Estimated by a model fitted to DFT

{"formula": "α-quartz SiO2", "sg": "P3221", "case": "complex of Te replacing an O atom and a Li atom at an interstitial site", "xc": "ML-HSE06", "remark": "shallow levels aren't counted", "transition level for +2/+1 relative to the VBM [eV]": 0.88}
{"formula": "wurtzite GaN", "case": "C at a N site paired with Si substituting for N", "xc": "ML-HSE06", "fixed-charge binding energy (q = +2) [eV]": 2.28}